Rough figures, taken from calculations and perturbed at random.

Our approximate HSE06 estimate of the association energy for Fermi energy at mid-gap (positive if bound) for the arsenic-boron pair (AsGe–BGe) in diamond-cubic germanium (Fd-3m, cubic) is 0.22 eV.
If you need the ΔE_seg per defect for a (20-21) grain boundary in Ru with O at interstitial site 1, H at interstitial site 3 and substitutional Cl at the expanded site, approximate r²SCAN (Ansatz, relaxing) gives about -1.30 eV.
For the (0/+) level relative to the valence band maximum for the arsenic-nitrogen pair (AsSi–NC) in 4H-carborundum, the approximate HSE06 value is 1.92 eV.
Property: association energy for neutral defects (positive if bound); system: Be on Al's site next to Zr on Al's site in wurtzite AlN (P63mc); approximate HSE06 value: 4.40 eV.
Approximate r2SCAN interfacial segregation energy relative to bulk InP for scandium sitting on gallium or indium sites where the In0.5Ga0.5As layer meets the underlying InP(001) (1.43×10¹⁴ per cm²): -0.04 eV.
The predicted ΔE_c (Ba3P2O8 relative to LaFeO3) for palmierite-type Ba3P2O8 (0001)/orthorhombic LaFeO3 (110), using approximate r²SCAN+rVV10 with HSE06 band edges, is 2.63 eV.
In the approximate r2SCAN description of C-doped W at 700 K, the most negative segregation energy is -3.43 eV.
As for the arsenic-carbon pair (As_C–C_i) in carbon (Fd-3m, cubic), the association energy for (As_C–C_i)•• from As_C• + C_i• (positive if bound) with approximate r2SCAN comes out at -0.17 eV.
Result for orthorhombic LaInO3 (110)/trigonal MgAl2C2 (0001), approximate r²SCAN+rVV10 with HSE06 band edges level, ΔE_c (LaInO3 relative to MgAl2C2): -0.67 eV.
